Formula & Symmetry & System & Theory & Remark & Result \\
\hline
amorphous 57Ga$_{2}$O$_{3}$·36In$_{2}$O$_{3}$·7Bi$_{2}$O$_{3}$ & - & - & ML-r2SCAN+rVV10 & a learned potential made the glass & ρ 6.16 g/cm^3 \\
Mg$_{4}$Ag & No. 139 & (213) facet & ML-DFT-LDA & - & work function φ 3.92 eV \\
RbNa$_{3}$Rh$_{6}$S$_{12}$ & No. 6 & - & ML-DFT (r2SCAN) & - & elastic shear modulus 29.9 GPa \\
ScAlAs2 & I-42d & - & ML-DFT (r2SCAN) & - & mean linear CTE at 300 K 3.7 ppm/°C \\
HfFe$_{3}$Sn$_{9}$Ge$_{10}$ & No. 1 & - & ML-DFT (r2SCAN) & - & formation energy 0.10 eV atom⁻¹ \\
Ba$_{3}$CoRu$_{2}$O$_{9}$ & No. 164 & - & ML-r2SCAN+U & - & effective mass of electrons 5.4 m_0 \\
Sr$_{5}$Y$_{15}$Ru$_{3}$Rh$_{2}$ & No. 136 & (110) facet & ML-DFT (r2SCAN) & - & work function φ 2.82 eV \\
TlGa$_{31}$O$_{48}$ & No. 25 & (100) facet & ML-DFT (r2SCAN) & - & specific surface energy 1.25 J m⁻² \\
YGaSb2 & C2221 & - & ML-DFT (r2SCAN) & - & room-temperature resistivity 32.5 micro-ohm cm \\
MgB2 on diamond(111) & - & - & ML-r2SCAN with HSE06 band edges & this method failed a lab check & n-type barrier height 4.60 eV \\
LiI (100)/SrSi$_{6}$N$_{8}$ (010) stack & - & - & ML-r2SCAN+rVV10 & this method failed a lab check & separation work 0.76 J m⁻² \\
Ce2CuAl & Amm2 & - & ML-DFT (r2SCAN) & - & bulk modulus B$_{0}$ 49.5 GPa \\